## monoclinic InZrSi₂O₇ (space group #5)
ML-r²SCAN results
remark: without LO-TO splitting
ω_max(Γ): 1040 cm^-1

## Al0.125Ga0.875Sb/In0.75Al0.25P on InAs(001)
ML-HSE06 + SOC results
remark: this method failed a lab check
valence band lineup (Al₀.₁₂₅Ga₀.₈₇₅Sb measured from In₀.₇₅Al₀.₂₅P): 0.86 eV

## Zr2Cr3Ir (space group I-4)
ML-r²SCAN results
estimated energy band gap: 0.00 eV

## Pna21 CdP2(100) on P63/mmc MoTe2(0001)
ML-r2SCAN+rVV10 with HSE06 band edges results
valence band lineup (CdP₂ measured from MoTe₂): 0.24 eV

## tetragonal Sc₅TiAl₅Ni (space group #85)
ML-r²SCAN results
estimated energy band gap: 0.00 eV

## K2AgNbSe4 (space group Fddd)
ML-HSEsol results
ε(0): 7.9

## tetragonal La₅As₄Te (space group #87)
ML-r²SCAN results
intrinsic resistivity at 300 K: 27.5 μΩ·cm

## orthorhombic Cu₂Ge₂C₂SeS (space group #31)
ML-HSE results
estimated energy band gap: 0.00 eV

## cubic ScMo₂(100) surface (space group #227)
ML-r²SCAN results
WF: 3.60 eV

## PdSn₃ deposited on ZnO(0001̄)
ML-r²SCAN results
interfacial energy σ: 0.88 J/m2

## orthorhombic YSi₂N₃ (space group #32)
ML-r²SCAN results
optical dielectric constant: 6.01

## melt-quenched amorphous aluminum hafnium barium oxynitride (Al₀.₉₁Hf₀.₀₆Ba₀.₀₃O₁.₁₇₈N₀.₂₂₄)
ML-r2SCAN+rVV10 results
remark: a learned potential made the glass
formation energy relative to the pure elements: -2.92 eV atom⁻¹